Surrogate-model predictions

P63mc CdS(10-10) on C2/c Lu2SiO5(10-1) by ML-estimated r²SCAN+rVV10 => W_sep 0.7 J/m²
BeS(110)/GeAsSe(001) interface by ML-estimated r²SCAN+rVV10 => W_sep 0.21 J/m²
Hf(0001) on top of B-terminated aluminium diboride-structured ScB2(11−21) by ML-estimated r²SCAN+rVV10 (remark: this method has passed no lab check, and failed one on pairs that react) => W_sep 4.99 J/m²
P4/nmm BaHfN2(001) on Fd-3m ZnRh2O4(100) by ML-estimated r²SCAN+rVV10 => W_sep 2.58 J/m²
Ti(0001) on top of rhombohedral MoB2-structured MoB2(10−14) by ML-estimated r²SCAN+rVV10 (remark: this method has passed no lab check, and failed one on pairs that react) => W_sep 5.36 J/m²
SrO(100)/TaRuSb(110) interface by ML-estimated r²SCAN+rVV10 => W_sep 1.25 J/m²
ThN(111)/rhombohedral LaAlO3(0001) interface by ML-estimated r²SCAN+rVV10 (remark: this method failed a lab check: work of separation) => W_sep 1.37 J/m²
Ta(110)/CaMg2As2(0001) interface by ML-estimated r²SCAN+rVV10 (remark: this method failed a lab check: work of separation) => W_sep 1.62 J/m²
MnIr(101)/BaSiO3(001) interface by ML-estimated r²SCAN+rVV10 (remark: this method failed a lab check: work of separation) => W_sep 1.09 J/m²
Im-3m K(110) on P-3m1 PtTe2(0001) by ML-estimated r²SCAN+rVV10 => W_sep 0.87 J/m²
Cr2AlC(0001)/hexagonal CdS(0001)A interface by ML-estimated r²SCAN+rVV10 (remark: this method failed a lab check: work of separation) => W_sep 2.7 J/m²
LaGa2(10-12)/SrS(100) interface by ML-estimated r²SCAN+rVV10 (remark: this method failed a lab check: work of separation) => W_sep 0.9 J/m²
MgTe(10-10)/ε-GaSe(0001) interface by ML-estimated r²SCAN+rVV10 => W_sep 0.18 J/m²
CoPt(101)/Mo5Ge3(110) interface by ML-estimated r²SCAN+rVV10 => W_sep 3.75 J/m²
P-3m1 Ta2C(0001) on Fd-3m SrPd2(110) by ML-estimated r²SCAN+rVV10 => W_sep 3.57 J/m²
Ru2Si(010)/SrSe(100) interface by ML-estimated r²SCAN+rVV10 (remark: this method failed a lab check: work of separation) => W_sep 1.23 J/m²